Machine-learning estimates, not calculations

When α-Pa (101) grown on orthorhombic Sr3As4 (110) is calculated with ML-predicted r2SCAN+rVV10 (remark: this method failed a lab check: work of separation), the work of separation is 2.67 J/m².
We ran ML-predicted r2SCAN+rVV10 on monoclinic Ni3Sn4 (001) grown on B2 YAg (110) and found that its work of separation is 2.37 J/m².
We ran ML-predicted r2SCAN+rVV10 on fcc Al (110) grown on orthorhombic InS (100) (remark: this method failed a lab check: work of separation) and found that its work of separation is 0.93 J/m².
We ran ML-predicted r2SCAN+rVV10 on Al3Sc(111) on Ta-ended Ta2N(10−11) (ε-Fe2N structure) (remark: this method has passed no lab check, and failed one on pairs that react) and found that its work of separation is 3.5 J/m².
When trigonal Sc2C (0001) grown on tetragonal Ba2Nb5O9 (001) is calculated with ML-predicted r2SCAN+rVV10, the work of separation is 2.42 J/m².
When hexagonal Ru (10-11) grown on hexagonal Tm (10-10) is calculated with ML-predicted r2SCAN+rVV10, the work of separation is 4.37 J/m².
We ran ML-predicted r2SCAN+rVV10 on cubic HfN (100) grown on tetragonal TaAs (103) and found that its work of separation is 2.14 J/m².
We ran ML-predicted r2SCAN+rVV10 on P4/mmm CuAu(101) on P4/mbm Mo3B2(110) and found that its work of separation is 3.8 J/m².
We ran ML-predicted r2SCAN+rVV10 on ZrSi2-type HfGe2 (001) grown on cubic DyH2 (111) and found that its work of separation is 1.72 J/m².
When Pm-3m CuAu3(111) on Cmcm MgTi2O5(001) is calculated with ML-predicted r2SCAN+rVV10 (remark: this method failed a lab check: work of separation), the work of separation is 0.82 J/m².
When monoclinic SrAl4O7 (100) grown on tetragonal InPS4 (100) is calculated with ML-predicted r2SCAN+rVV10, the work of separation is 0.71 J/m².
We ran ML-predicted r2SCAN+rVV10 on MoSi2-type TaNi2 (110) grown on fcc Al (110) and found that its work of separation is 3.77 J/m².
When bcc W (110) grown on rhombohedral LaAlO3 (10-14) is calculated with ML-predicted r2SCAN+rVV10 (remark: this method failed a lab check: work of separation), the work of separation is 1.85 J/m².
We ran ML-predicted r2SCAN+rVV10 on tetragonal Ta3B2 (100) grown on cubic BP (100) (remark: this method failed a lab check: work of separation) and found that its work of separation is 5.08 J/m².
When In (101) on top of C (001) (diamond type) is calculated with ML-predicted r2SCAN+rVV10 (remark: this method failed its lab check), the work of separation is 1.62 J/m².
We ran ML-predicted r2SCAN+rVV10 on Li(110) on Sc2O3(110) (bixbyite structure) (remark: this method failed a lab check: a work of adhesion's change between two substrates) and found that its work of separation is 1.22 J/m².
We ran ML-predicted r2SCAN+rVV10 on Pm-3m NiAl(110) on P-3m1 Mg3Nb6O11(10-10) (remark: this method failed a lab check: work of separation) and found that its work of separation is 1.55 J/m².
We ran ML-predicted r2SCAN+rVV10 on Pm-3m CoGa(110) on F-43m NbFeSb(110) (remark: this method failed a lab check: work of separation) and found that its work of separation is 3.77 J/m².
We ran ML-predicted r2SCAN+rVV10 on tetragonal Ta2Se (001) grown on rhombohedral InF3 (10-14) (remark: this method failed a lab check: work of separation) and found that its work of separation is 0.63 J/m².
When cubic LaSe (100) grown on tetragonal Ba2ZnN2 (001) is calculated with ML-predicted r2SCAN+rVV10 (remark: this method failed a lab check: work of separation), the work of separation is 1.8 J/m².
When α-Ga (001) grown on tetragonal CoPt (001) is calculated with ML-predicted r2SCAN+rVV10, the work of separation is 3.92 J/m².
We ran ML-predicted r2SCAN+rVV10 on L12 Ni3Si (111) grown on TiSi2 (010) [Cmcm] and found that its work of separation is 3.8 J/m².
When Pm-3n Cr3Si(100) on P3121 Te(10-10) is calculated with ML-predicted r2SCAN+rVV10 (remark: this method failed a lab check: work of separation), the work of separation is 2.48 J/m².
We ran ML-predicted r2SCAN+rVV10 on L12 VIr3 (111) grown on AuCu3-type TmIn3 (111) and found that its work of separation is 3.46 J/m².
We ran ML-predicted r2SCAN+rVV10 on cubic YH2 (111) grown on cubic NiAl (110) and found that its work of separation is 1.86 J/m².
When Sb(0001) on TiB(210) (FeB structure) is calculated with ML-predicted r2SCAN+rVV10 (remark: this method has passed no lab check, and failed one on pairs that react), the work of separation is 1.89 J/m².
We ran ML-predicted r2SCAN+rVV10 on Fm-3m Yb(100) on Fm-3m LiCl(100) (remark: this method failed a lab check: work of separation) and found that its work of separation is 0.44 J/m².
When cubic Ir (100) grown on cubic Rb2O (100) is calculated with ML-predicted r2SCAN+rVV10 (remark: this method failed a lab check: work of separation), the work of separation is 0.71 J/m².
We ran ML-predicted r2SCAN+rVV10 on Hf (0001) on top of ruthenium diboride-structured OsB2 (110) (remark: this method has passed no lab check, and failed one on pairs that react) and found that its work of separation is 5.28 J/m².
When Ccce AuSn4(010) on I4/mmm In(001) is calculated with ML-predicted r2SCAN+rVV10, the work of separation is 0.83 J/m².
When Fm-3m ThGe(100) on Im-3m W(100) is calculated with ML-predicted r2SCAN+rVV10, the work of separation is 3.53 J/m².
When β-Ta2N (10-10) grown on trigonal Cs2PtC2 (11-20) is calculated with ML-predicted r2SCAN+rVV10 (remark: this method failed a lab check: work of separation), the work of separation is 1.59 J/m².